Machine-learning estimates, not calculations

Task: estimate the ML-r2SCAN+rVV10 result for VN (110) covered by Ce (001) (remark: this method has passed no lab check, and failed one on pairs that react).
Answer: separation work 3.68 J m-2

Q: What does ML-r2SCAN+rVV10 give for LaSF (001) [P4/nmm] with a NaTmS$_2$ (10-14) [R-3m] overlayer?
A: The ideal work of separation (W$_{sep}$) is 1.14 J m-2.

Q: What does ML-r2SCAN+rVV10 give for Fd-3m ZnRh2O4(100) on Fm-3m MgO(100)?
A: The ideal work of separation (W$_{sep}$) is 1.5 J m-2.

Q: What does ML-r2SCAN+rVV10 give for Ba$_2$Bi$_2$O$_5$ (100) [P2$_1$/c] with a LaAsTe (001) [Pnma] overlayer?
A: The ideal work of separation (W$_{sep}$) is 1.29 J m-2.

Task: estimate the ML-r2SCAN+rVV10 result for ZnAs (010) [Pbca] with a CuAl$_2$ (101) [I4/mcm] overlayer (remark: this method failed a lab check: work of separation).
Answer: ideal work of separation (W$_{sep}$) 1.46 J m-2

Task: estimate the ML-r2SCAN+rVV10 result for Cmcm CaAg(010) on Imma BaAg2(112).
Answer: ideal work of separation (W$_{sep}$) 1.06 J m-2

Task: estimate the ML-r2SCAN+rVV10 result for Pd$_{20}$Te$_7$ (11-20) [R-3] with an AlB$_2$ (0001) [P6/mmm] overlayer.
Answer: ideal work of separation (W$_{sep}$) 3.49 J m-2

Task: estimate the ML-r2SCAN+rVV10 result for ZnAl$_2$S$_4$ (100) [Fd-3m] with a Pd (100) [Fm-3m] overlayer (remark: this method failed a lab check: work of separation).
Answer: ideal work of separation (W$_{sep}$) 2.09 J m-2